Surrogate-model predictions

P63/mmc Na3P(0001) on P63/mmc WS2(0001) by estimated r2SCAN+rVV10 => W_sep 0.5 J m-2
B2 ThTe(110)/hexagonal MoC(11-20) junction by estimated r2SCAN+rVV10 => W_sep 2.8 J m-2
hexagonal Ta4AlC3(0001)/rhombohedral Bi2Te3(0001) junction by estimated r2SCAN+rVV10 (remark: this method failed a lab check: work of separation) => W_sep 2.1 J m-2
Cmce BaB2Se6(001) on Fm-3m NaCl(100) by estimated r2SCAN+rVV10 => W_sep 0.2 J m-2
F-43m BAs(111)B on R-3m RbErO2(0001) by estimated r2SCAN+rVV10 => W_sep 0.5 J m-2
cubic Ca(110)/tetragonal Pt3Ge(101) junction by estimated r2SCAN+rVV10 => W_sep 3.2 J m-2
cubic YPd3(111)/cubic ScAl3(100) junction by estimated r2SCAN+rVV10 => W_sep 3.3 J m-2
P4/nmm BaHI(001) on P3121 BiPO4(10-10) by estimated r2SCAN+rVV10 => W_sep 0.3 J m-2
tetragonal InGaP2(100) [zincblende (110)]/cubic PbF2(110) junction by estimated r2SCAN+rVV10 => W_sep 0.9 J m-2
tetragonal TiSb2(112)/orthorhombic Si2N2O(100) junction by estimated r2SCAN+rVV10 (remark: this method failed a lab check: work of separation) => W_sep 2.8 J m-2
tetragonal Y2BiO2(101)/cubic LuPd(110) junction by estimated r2SCAN+rVV10 => W_sep 1.9 J m-2
cubic PbSe(110)/cubic TbNiSb(100) junction by estimated r2SCAN+rVV10 => W_sep 1.2 J m-2
cubic Ge(110)/cubic TiPtGe(110) junction by estimated r2SCAN+rVV10 => W_sep 3 J m-2
Pmn21 Cu2CdSiSe4(010) on P42/mnm SnO2(110) by estimated r2SCAN+rVV10 => W_sep 0.8 J m-2
hexagonal Nb2AlC(0001)/rhombohedral MoB2(10-14) junction by estimated r2SCAN+rVV10 => W_sep 5.1 J m-2
cubic ErSb(100)/hexagonal LaZn5(11-21) junction by estimated r2SCAN+rVV10 => W_sep 1.5 J m-2